Estimates, from a fitted model

# ML-estimated energy gap [electron-volts]; ML-estimated characteristic Debye temperature [K]; ML-estimated formation enthalpy [eV/atom]
Na2ReH9 5.43 330 -0.18
Li4Mg(GeSe3)2 2.44 250 -1.05
Rb4VSb2O9 2.24 290 -2.03
RbCd4In5Se12 1.70 170 -0.73
Si2.91C0.09N4 5.36 950 -1.18
Na13P4N10Cl3 3.85 450 -0.98
Na4MgScInS6 2.99 310 -1.49
DyAs2Se2Cl5 2.38 170 -1.18
Sm2S3PtO11 3.13 320 -2.16
VKO2 1.27 440 -2.32
FeGeTe3 0.44 180 -0.18
Rb2DyCu3Te4 1.24 170 -0.87
Ag2PtTeO6 1.70 240 -0.74
SrMgGeSe4 (space group Ama2) 2.47 230 -1.24
SrYSe2F 2.63 260 -2.79
Hf2Ag3P5S18 (space group Cc) 2.29 220 -0.59
BiSF 1.73 200 -1.30
InN0.99Mo0.01 0.87 390 -0.09
Cd0.02In0.99Te0.01As0.98 0.49 240 -0.28
GeO4RbSm 5.22 350 -2.76
Sm3BiSe0.3S2.7O3 1.64 270 -2.59
I0.1C0.9F 4.05 190 -0.93
LiMg2O4 4.08 670 -2.21
Cu2ZnGeO0.7Se3.3 1.52 260 -0.56
Bi0.91Y0.09FeO3 2.25 330 -1.60
Bi0.2Nd0.8CoO3 (space group C2/c) 1.01 450 -2.35
AlP0.8As0.2 2.25 490 -0.78
CsSr0.75ScSn0.25Te3 1.39 160 -1.45
Ca0.97Ru0.03O 4.32 630 -3.21
In0.24Ga0.76Sb 0.51 250 -0.19
CaMg5Sb3.96Mo0.04 0.93 250 -0.62
YH2PO5 7.30 490 -2.58